# Output of a DFT surrogate for known or invented materials

With ML-HSE06+SOC, we obtain for the interface of In$_{0.6875}$Ga$_{0.3125}$As$_{0.125}$P$_{0.875}$ with In$_{0.25}$Al$_{0.75}$As$_{0.5}$P$_{0.5}$ on a (001) GaAs substrate (remark: this method failed a lab check) a barrier height for electrons going from the first layer to the second layer of 0.2 eV. With ML-HSE06+SOC, we obtain for the interface of In$_{0.3125}$Al$_{0.6875}$As$_{0.9375}$P$_{0.0625}$ with Hg$_{0.0625}$Cd$_{0.8125}$Mg$_{0.125}$S$_{0.8125}$Se$_{0.1875}$ on a (110) InP$_{0.9375}$Sb$_{0.0625}$ substrate (remark: this method failed a lab check) a barrier height for electrons going from the first layer to the second layer of -0.7 eV. Calculations on MgS0.9375Se0.0625/In0.0625Al0.75Ga0.1875As0.5P0.5 on GaAs(001) with ML-HSE06+SOC (remark: this method failed a lab check) yield a barrier height for electrons going from the first layer to the second layer of -0.3 eV. Calculations on In0.8125Ga0.1875As/InAs0.5P0.25Sb0.25 on AlAs0.25Sb0.75(001) with ML-HSE06+SOC (remark: this method failed a lab check) yield a barrier height for electrons going from the first layer to the second layer of 0.2 eV. With ML-HSE06+SOC, we obtain for the interface of Al$_{0.75}$Ga$_{0.25}$N with In$_{0.0625}$Al$_{0.3125}$Ga$_{0.625}$N on a (0001) In$_{0.25}$Ga$_{0.75}$N substrate (remark: this method failed a lab check) a barrier height for electrons going from the first layer to the second layer of -0.6 eV. With ML-HSE06+SOC, we obtain for the interface of Al$_{0.8125}$Ga$_{0.1875}$Sb with InAs$_{0.25}$P$_{0.75}$ on a (001) In$_{0.25}$Al$_{0.75}$As substrate (remark: this method failed a lab check) a barrier height for electrons going from the first layer to the second layer of -0.5 eV. Calculations on the interface of Si$_{0.96875}$Sn$_{0.03125}$ with Si$_{0.5625}$Ge$_{0.4375}$ on a (110) Si$_{0.75}$Ge$_{0.25}$ substrate with ML-HSE06+SOC (remark: this method failed a lab check) yield a barrier height for electrons going from the first layer to the second layer of 0.2 eV. Calculations on the interface of ZnS$_{0.3125}$Te$_{0.6875}$ with In$_{0.5625}$Al$_{0.4375}$P on a (110) In$_{0.25}$Al$_{0.125}$Ga$_{0.625}$As substrate with ML-HSE06+SOC (remark: this method failed a lab check) yield a barrier height for electrons going from the first layer to the second layer of -0.1 eV. With ML-HSE06+SOC, we obtain for the interface of In$_{0.25}$Ga$_{0.75}$As$_{0.3125}$Sb$_{0.6875}$ with Cd$_{0.375}$Mg$_{0.625}$S$_{0.3125}$Se$_{0.6875}$ on a (001) InP substrate (remark: this method failed a lab check) a barrier height for electrons going from the first layer to the second layer of 0.1 eV. With ML-HSE06+SOC, we obtain for the interface of Si$_{0.09375}$Ge$_{0.90625}$ with Ge$_{0.96875}$Sn$_{0.03125}$ on a (001) GaAs substrate (remark: this method failed a lab check) a barrier height for electrons going from the first layer to the second layer of -0.1 eV. With ML-HSE06+SOC, we obtain for the interface of Al$_{0.1875}$Ga$_{0.8125}$As with Si$_{0.65625}$Ge$_{0.34375}$ on a (110) GaAs substrate (remark: this method failed a lab check) a barrier height for electrons going from the first layer to the second layer of -0.3 eV. With ML-HSE06+SOC, we obtain for GaAs/Zn0.3125Cd0.4375Mg0.25S on AlP(001) (remark: this method failed a lab check) a barrier height for electrons going from the first layer to the second layer of -0.3 eV.